Estimated by a model fitted to DFT

surrogate r2SCAN+rVV10 gives the interface between Co (0001) and rock salt-structured TaN (001) (remark: this method has passed no lab check, and failed one on pairs that react) an interfacial work of separation of 3.92 J m⁻².
surrogate r2SCAN+rVV10 gives a Pd (100) (Fm-3m)/Nb (100) (Im-3m) stack an interfacial work of separation of 4.67 J m⁻².
surrogate r2SCAN+rVV10 predicts that a ZrTe (10-10) (P-6m2)/WSi2 (110) (I4/mmm) stack has an interfacial work of separation of 1.21 J m⁻².
surrogate r2SCAN+rVV10 gives a Be (0001) (P63/mmc)/CuAl2 (101) (I4/mcm) stack an interfacial work of separation of 2.49 J m⁻².
surrogate r2SCAN+rVV10 gives a Bi3Se4 (0001) (R-3m)/K2S (111) (Fm-3m) stack (remark: this method failed a lab check: work of separation) an interfacial work of separation of 0.23 J m⁻².
surrogate r2SCAN+rVV10 gives an Au2O3 (110) (Fdd2)/KBr (110) (Fm-3m) stack an interfacial work of separation of 0.96 J m⁻².
surrogate r2SCAN+rVV10 predicts that a RbHoO2 (10-14) (R-3m)/ZnAs (100) (Pbca) stack has an interfacial work of separation of 0.6 J m⁻².
surrogate r2SCAN+rVV10 gives a TmTl (100) (Pm-3m)/GeS (100) (Pnma) stack (remark: this method failed a lab check: work of separation) an interfacial work of separation of 2.35 J m⁻².
surrogate r2SCAN+rVV10 gives Pm-3m TbHg(100) on Fd-3m LaRu2(100) an interfacial work of separation of 3.44 J m⁻².
surrogate r2SCAN+rVV10 gives a CoSi2 (111) (Fm-3m)/Ba2TiSi2O8 (100) (P4bm) stack (remark: this method failed a lab check: work of separation) an interfacial work of separation of 1.03 J m⁻².
surrogate r2SCAN+rVV10 gives a SiSe2 (010) (Ibam)/LaCuO2 (01-12) (R-3m) stack an interfacial work of separation of 0.35 J m⁻².
surrogate r2SCAN+rVV10 gives Fd-3m YNi2(110) on P63/mmc AlTi4N3(0001) an interfacial work of separation of 4.31 J m⁻².
surrogate r2SCAN+rVV10 gives a MgCu2 (111) (Fd-3m)/NiSi (001) (Pnma) stack an interfacial work of separation of 2.98 J m⁻².
surrogate r2SCAN+rVV10 predicts that a PdCu3 (100) (Pm-3m)/RbO (011) (Immm) stack (remark: this method failed a lab check: work of separation) has an interfacial work of separation of 0.57 J m⁻².
surrogate r2SCAN+rVV10 gives a Fe3O4 (111) (Fd-3m)/MoTe2 (0001) (P63/mmc) stack (remark: this method failed a lab check: work of separation) an interfacial work of separation of 0.92 J m⁻².
surrogate r2SCAN+rVV10 predicts that a Bi (01-12) (R-3m)/CaGeN2 (110) (I-42d) stack (remark: this method failed a lab check: work of separation) has an interfacial work of separation of 0.72 J m⁻².